CuO8P2Sr2 (P-1, #2), (010) slab, from the bulk band edges by ML-HSE06 -> ionization energy 7.33 eV
InO8P2Sc (P-3m1, #164), (01-12) slab, from the bulk band edges by ML-HSE06 -> ionization energy 9.18 eV
Al6Ba2Cu8S15 (Pm, #6), (010) slab, from the bulk band edges by ML-HSE06 -> ionization energy 5.50 eV
β-B4NiO7, (100) slab, from the bulk band edges by ML-r2SCAN+U -> ionization energy 9.90 eV
Ba2F8Ge (P-1, #2), (100) slab, from the bulk band edges by ML-r2SCAN -> ionization energy 7.92 eV
calcium orthoborate (R-3c, #167), (10-11) slab, from the bulk band edges by ML-HSE06 -> ionization energy 5.72 eV
Li5GaF8 (Cmmm), (010) surface, from the bulk band edges by ML-HSE06 -> ionization energy 9.86 eV
AgSTl (Pnma, #62), (210) slab, from the bulk band edges by ML-r2SCAN -> ionization energy 4.64 eV